ML-r2SCAN+rVV10 gives single-layer zirconium trisulfide on a tantalum nitride (100) electrode a work of separation without relaxation of 3.92 J m-2.

ML-r2SCAN+rVV10 gives monolayer α-In2Se3 (tetrahedral In down) on NbN(100) a work of separation without relaxation of 1.47 J m-2.

ML-r2SCAN+rVV10 gives single-layer gallium selenide on a molybdenum(100) electrode a work of separation without relaxation of 4.06 J m-2.

ML-r2SCAN+rVV10 predicts that monolayer SnO on graphite has a work of separation without relaxation of 0.22 J m-2.

ML-r2SCAN+rVV10 predicts that monolayer ZrNCl on CoSi2(110) has a work of separation without relaxation of 0.26 J m-2.

ML-r2SCAN+rVV10 predicts that single-layer arsenene on a vanadium ditelluride electrode has a work of separation without relaxation of 0.26 J m-2.

ML-r2SCAN+rVV10 predicts that monolayer PbI2 on ZrSiSe has a work of separation without relaxation of 0.21 J m-2.

ML-r2SCAN+rVV10 gives monolayer Bi2Te3 on IrO2(110) a work of separation without relaxation of 1.39 J m-2.

ML-r2SCAN+rVV10 predicts that single-layer zirconium disulfide on a nickel(100) electrode has a work of separation without relaxation of 2.08 J m-2.

ML-r2SCAN+rVV10 gives monolayer PdS2 on PtTe a work of separation without relaxation of 0.32 J m-2.

ML-r2SCAN+rVV10 predicts that monolayer MoSSe (Se side down) on Sc(0001) has a work of separation without relaxation of 1.97 J m-2.

ML-r2SCAN+rVV10 gives monolayer BiOI on Rh(110) a work of separation without relaxation of 1.05 J m-2.

ML-r2SCAN+rVV10 gives single-layer tin selenide on a titanium nitride (100) electrode a work of separation without relaxation of 0.79 J m-2.

ML-r2SCAN+rVV10 gives single-layer germanium monosulfide on a HfSiS electrode a work of separation without relaxation of 0.32 J m-2.

ML-r2SCAN+rVV10 gives single-layer tin diselenide on a gallium(010) electrode a work of separation without relaxation of 4.60 J m-2.

ML-r2SCAN+rVV10 gives monolayer HfS2 on NbSe2 a work of separation without relaxation of 0.26 J m-2.

ML-r2SCAN+rVV10 gives single-layer α-In$_{2}$Se$_{3}$ (octahedral indium down) on a copper(100) electrode a work of separation without relaxation of 1.58 J m-2.

ML-r2SCAN+rVV10 gives single-layer tin selenide on a cobalt(0001) electrode a work of separation without relaxation of 2.30 J m-2.

ML-r2SCAN+rVV10 predicts that single-layer hafnium diselenide on a palladium(100) electrode has a work of separation without relaxation of 1.36 J m-2.

ML-r2SCAN+rVV10 gives single-layer WSSe (S side down) on an indium(101) electrode a work of separation without relaxation of 0.42 J m-2.

ML-r2SCAN+rVV10 gives monolayer arsenene on Fe(100) a work of separation without relaxation of 2.80 J m-2.

ML-r2SCAN+rVV10 gives single-layer tin disulfide on a hafnium nitride (100) electrode a work of separation without relaxation of 3.77 J m-2.

ML-r2SCAN+rVV10 gives single-layer molybdenum diselenide on an iridium(100) electrode a work of separation without relaxation of 1.51 J m-2.

ML-r2SCAN+rVV10 predicts that single-layer MoSi$_{2}$N$_{4}$ on an iridium oxide (110) electrode has a work of separation without relaxation of 0.51 J m-2.